Estimated by a model fitted to DFT

hexagonal PbI₂(0001) grown on chalcopyrite-type CuPN₂(100) by ML-predicted r²SCAN+rVV10 -> interface separation energy 0.48 J/m2
cubic AgSbF₆(110) grown on orthorhombic CaBr₂(110) by ML-predicted r²SCAN+rVV10 -> interface separation energy 0.47 J/m2
tetragonal TiAl(001) grown on rhombohedral Al₂O₃(011̄2) by ML-predicted r²SCAN+rVV10 (remark: this method failed a lab check: work of separation) -> interface separation energy 2.17 J/m2
hexagonal Ru(101̄0) grown on B2 ErMg(100) by ML-predicted r²SCAN+rVV10 -> interface separation energy 4.06 J/m2